Compound	Symmetry	Theory	Spin polarisation at Fermi level [%]
AlMnNi2	I4/mmm	ML-DFT (r2SCAN)	-18